Calculated results with some random noise added

Within approximate HSE06 hybrid DFT, Mo_In–V_In in cubic indium(III) oxide is found to have an Eb (positive means attraction) for Fermi level in the middle of the gap of 1.47 eV.
Within approximate HSE06 hybrid DFT, Sn_Hf–Ti_Hf in monoclinic hafnia is found to have an Eb (positive means attraction) for Sn_Hf[0] + Ti_Hf[0] → (Sn_Hf-Ti_Hf)[0] of 0.01 eV.
Within approximate HSE06 hybrid DFT, Pd on Si's site next to interstitial H in diamond cubic Si (space group Fd-3m) is found to have an Eb (positive means attraction) for Pd_Si[-1] + Hᵢ[+1] → (Pd_Si-Hᵢ)[0] of 1.03 eV.
Within approximate HSE06 hybrid DFT, Ga_As–V_As in GaAs (gallium arsenide) (remark: Ga_As–v_As(-3) can rearrange into a lower defect; Ga_As–v_As can rearrange into a lower defect; v_As can rearrange into a lower defect) is found to have an Eb (positive means attraction) for Ga_As[-2] + V_As[-1] → (Ga_As-V_As)[-3] of -0.09 eV.
Fᵢ–Fᵢ in 4H-silicon carbide was studied in approximate HSE06 hybrid DFT, where its Eb (positive means attraction) for Fᵢ[-1] + Fᵢ[+1] → (Fᵢ-Fᵢ)[0] equals 0.9 eV.
Within approximate HSE06 hybrid DFT, Zr on Ga's site next to a vacancy of Ga in β-Ga2O3 (space group C2/m) (remark: the host may rearrange around Zr_Ga–v_Ga(+1); Zr_Ga–v_Ga can rearrange into a lower defect; v_Ga can rearrange into a lower defect) is found to have an Eb (positive means attraction) for Zr_Ga[+1] + V_Ga[0] → (Zr_Ga-V_Ga)[+1] of 0.31 eV.